At the ML-r2SCAN meta-GGA level, Ta₂YK₃O₈ (space group P3̄m1, No. 164) shows an effective mass of a hole (m*_h) of 4.4 m0.
At the ML-r²SCAN+rVV10 level, In2CaSe4 (space group P-42m) shows an effective mass of a hole (m*_h) of 1.19 m0.
At the ML-r²SCAN+rVV10 level, gallium tribromide (space group P2₁/c, No. 14) shows an effective mass of a hole (m*_h) of 4.8 m0.
According to ML-r²SCAN+U, NbFeCd₂O₆ (space group R3, No. 146) has an effective mass of a hole (m*_h) of 3.4 m0.
According to ML-r2SCAN meta-GGA, Ce(SeO3)F (space group P21/c) has an effective mass of a hole (m*_h) of 48 m0.
According to ML-r²SCAN+rVV10, Pb9As4S15 (space group R3m) has an effective mass of a hole (m*_h) of 2.10 m0.
At the ML-r²SCAN+U level, SrNi₂P₂O₈ (space group R3̄, No. 148) shows an effective mass of a hole (m*_h) of 6.4 m0.
According to ML-r²SCAN+rVV10, PrTeCl (space group P4/nmm, No. 129) has an effective mass of a hole (m*_h) of 0.53 m0.